Estimated by a model fitted to DFT

When the Re_Zn-Ag_Zn associate in cubic zinc sulfide is calculated with ML-predicted hybrid DFT (HSE06), the pairing energy (energy released on pairing) for EF at midgap is 0.56 eV.